Estimated by a model fitted to DFT

With surrogate r²SCAN+rVV10, we obtain for Pnma MgB4(100) on Fm-3m PbS(111) an ideal work of separation (W$_{sep}$) of 1 J/m².
With surrogate r²SCAN+rVV10, we obtain for the zinc orthostannate (100) [spinel (110)]/aluminum antimonide (110) interface an ideal work of separation (W$_{sep}$) of 1.7 J/m².
Calculations on P63/mmc Ta2AlC(0001) on C2/m NbTe2(20-1) with surrogate r²SCAN+rVV10 yield an ideal work of separation (W$_{sep}$) of 2 J/m².
Calculations on the TiRu (110)/magnesium stannide (110) interface with surrogate r²SCAN+rVV10 (remark: this method failed a lab check: work of separation) yield an ideal work of separation (W$_{sep}$) of 2.4 J/m².
With surrogate r²SCAN+rVV10, we obtain for the molybdenum monocarbide (10$\bar{1}$0)/yttrium hexaboride (110) interface an ideal work of separation (W$_{sep}$) of 4.5 J/m².
With surrogate r²SCAN+rVV10, we obtain for the barium hydride iodide (001)/rhombohedral lanthanum aluminate (01$\bar{1}$2) interface an ideal work of separation (W$_{sep}$) of 0.3 J/m².
With surrogate r²SCAN+rVV10, we obtain for I4/mcm Ta5Si3(110) on I-42m Ag2BaGeS4(100) (remark: this method failed a lab check: work of separation) an ideal work of separation (W$_{sep}$) of 2.4 J/m².
With surrogate r²SCAN+rVV10, we obtain for the barium trisulfide (001)/boron arsenide (100) interface an ideal work of separation (W$_{sep}$) of 1.2 J/m².
With surrogate r²SCAN+rVV10, we obtain for P213 PdGa(100) on R-3c AlF3(01-12) (remark: this method failed a lab check: work of separation) an ideal work of separation (W$_{sep}$) of 0.4 J/m².
Calculations on the zinc monoantimonide (010)/lanthanum fluorosulfide (001) interface with surrogate r²SCAN+rVV10 yield an ideal work of separation (W$_{sep}$) of 0.4 J/m².
With surrogate r²SCAN+rVV10, we obtain for the Hf$_5$Te$_4$ (110)/potassium sulfate (001) interface (remark: this method failed a lab check: work of separation) an ideal work of separation (W$_{sep}$) of 0.7 J/m².
With surrogate r²SCAN+rVV10, we obtain for the PtCoO$_2$ (01$\bar{1}$2)/zinc gallate (110) interface (remark: this method failed a lab check: work of separation) an ideal work of separation (W$_{sep}$) of 1.4 J/m².
With surrogate r²SCAN+rVV10, we obtain for the Ti$_3$InN (100)/thorium disulfide (100) interface (remark: this method failed a lab check: work of separation) an ideal work of separation (W$_{sep}$) of 1.8 J/m².
Calculations on the molybdenum diboride (10$\bar{1}$4)/Ba$_3$P$_4$ (010) interface with surrogate r²SCAN+rVV10 (remark: this method failed a lab check: work of separation) yield an ideal work of separation (W$_{sep}$) of 1.7 J/m².
With surrogate r²SCAN+rVV10, we obtain for the TiW (100) [bcc (100)]/chrome carbide (001) interface an ideal work of separation (W$_{sep}$) of 4.6 J/m².
Calculations on the CoPt (001)/zinc aluminate (100) interface with surrogate r²SCAN+rVV10 (remark: this method failed a lab check: work of separation) yield an ideal work of separation (W$_{sep}$) of 2.5 J/m².
With surrogate r²SCAN+rVV10, we obtain for the iron rhodium (110)/LaRh$_2$ (110) interface an ideal work of separation (W$_{sep}$) of 3.6 J/m².
With surrogate r²SCAN+rVV10, we obtain for Fm-3m PbSe(100) on Cmce P(010) an ideal work of separation (W$_{sep}$) of 0.4 J/m².
Calculations on the Gd$_2$BiO$_2$ (101)/AlB2-type yttrium disilicide (11$\bar{2}$0) interface with surrogate r²SCAN+rVV10 yield an ideal work of separation (W$_{sep}$) of 1.3 J/m².
With surrogate r²SCAN+rVV10, we obtain for I41/amd YSi2(001) on Cmcm ScGe(001) an ideal work of separation (W$_{sep}$) of 1.8 J/m².
With surrogate r²SCAN+rVV10, we obtain for the TbHg (111)/arsenic (0001) interface an ideal work of separation (W$_{sep}$) of 2 J/m².
With surrogate r²SCAN+rVV10, we obtain for the barium chloride (100)/barium selenide (100) interface an ideal work of separation (W$_{sep}$) of 0.5 J/m².
With surrogate r²SCAN+rVV10, we obtain for the BaAgP (0001)/aluminum phosphide (111)A interface an ideal work of separation (W$_{sep}$) of 0.6 J/m².
Calculations on the diplatinum silicide (101)/dicobalt boride (101) interface with surrogate r²SCAN+rVV10 yield an ideal work of separation (W$_{sep}$) of 3.4 J/m².
With surrogate r²SCAN+rVV10, we obtain for the silver (111)/gallium arsenide (111)A interface (remark: this method failed a lab check: work of separation) an ideal work of separation (W$_{sep}$) of 1.2 J/m².
With surrogate r²SCAN+rVV10, we obtain for the Cu$_3$Au (111)/zirconium ditelluride (0001) interface an ideal work of separation (W$_{sep}$) of 1 J/m².
With surrogate r²SCAN+rVV10, we obtain for the hafnium (0001)/LuMg (100) interface an ideal work of separation (W$_{sep}$) of 2.9 J/m².
With surrogate r²SCAN+rVV10, we obtain for the TbNiSb (110)/tetragonal zirconia (101) interface an ideal work of separation (W$_{sep}$) of 1.4 J/m².
Calculations on orthorhombic perovskite-type calcium titanate (001) with a chromium (110) overlayer with surrogate r²SCAN+rVV10 (remark: this method failed a lab check: a work of adhesion's change between two substrates) yield a separation work of 2 J/m².
With surrogate r²SCAN+rVV10, we obtain for the PdHg (101)/V$_2$B$_3$ (010) interface an ideal work of separation (W$_{sep}$) of 3.1 J/m².
With surrogate r²SCAN+rVV10, we obtain for the FeNi$_3$ (110)/trigonal lanthanum oxide (0001) interface (remark: this method failed a lab check: work of separation) an ideal work of separation (W$_{sep}$) of 1.9 J/m².
With surrogate r²SCAN+rVV10, we obtain for Fm-3m Ag(110) on I4/mcm Ba3TiS5(001) (remark: this method failed a lab check: work of separation) an ideal work of separation (W$_{sep}$) of 0.8 J/m².